Rough figures, taken from calculations and perturbed at random.

At the approximate HSE06 level, the E$_{bind}$ for neutral pair from neutral constituents (isolated defects minus complex) for an oxygen divacancy in rhombohedral LaAlO$_{3}$ (R$\bar{3}$c) is -0.1 eV.
[approximate HSE06] The E$_{bind}$ for neutral pair from neutral constituents (isolated defects minus complex) for B on Be's site next to a vacancy of Be in wurtzite BeO (P63mc) is about 7.3 eV.
The predicted E$_{bind}$ for neutral pair from neutral constituents (isolated defects minus complex) for a lanthanum atom occupying a zirconium lattice site next to a magnesium atom occupying a hafnium lattice site in Hf1 O4 Zr1 (Pc, ordered alloy) (remark: the host may rearrange around La_Zr–Mg_Hf(0); the host may rearrange around Mg_Hf(0)), using approximate HSE06, is 1.56 eV.
Applied to an aluminum atom occupying a hafnium lattice site next to an aluminum atom occupying a hafnium lattice site in monoclinic HfO$_{2}$ (P2$_{1}$/c), approximate HSE06 gives the E$_{bind}$ for neutral pair from neutral constituents (isolated defects minus complex) as 1.57 eV.
Approximate HSE06 puts the E$_{bind}$ for neutral pair from neutral constituents (isolated defects minus complex) for a zirconium atom occupying a scandium lattice site next to a zirconium atom occupying a scandium lattice site in cubic Sc$_{2}$O$_{3}$ (Ia$\bar{3}$) at 0.43 eV.
Evaluating the E$_{bind}$ for neutral pair from neutral constituents (isolated defects minus complex) for a tin atom occupying a gallium lattice site next to a zinc antisite on the gallium site in Ga1 In1 O4 Zn1 (P2/m, ordered alloy) with approximate HSE06 gives about 3.5 eV.
Q: What is the approximate HSE06 E$_{bind}$ for neutral pair from neutral constituents (isolated defects minus complex) for a hafnium atom occupying a zirconium lattice site next to a niobium atom occupying a zirconium lattice site in monoclinic ZrO$_{2}$? A: about -0.2 eV.
We consider Al on Si's site next to interstitial Fe in diamond cubic Si (Fd-3m), for which the approximate HSE06 E$_{bind}$ for neutral pair from neutral constituents (isolated defects minus complex) is 0.78 eV.
In the case of a sulfur atom occupying an oxygen lattice site next to a titanium atom occupying a hafnium lattice site in m-HfO$_{2}$, the E$_{bind}$ for neutral pair from neutral constituents (isolated defects minus complex) from approximate HSE06 is 1.20 eV.
Here the E$_{bind}$ for neutral pair from neutral constituents (isolated defects minus complex) for W on Hf's site next to Zr on Hf's site in monoclinic HfO2 (P21/c) is given by approximate HSE06 as about -0.30 eV.
[approximate HSE06] The E$_{bind}$ for neutral pair from neutral constituents (isolated defects minus complex) for a tin atom occupying a hafnium lattice site next to fluorine in an interstitial position in baddeleyite-type HfO$_{2}$ (remark: Sn_Hf–F_i can rearrange into a lower defect; the host may rearrange around F_i(0); F_i can rearrange into a lower defect) is about 0.37 eV.
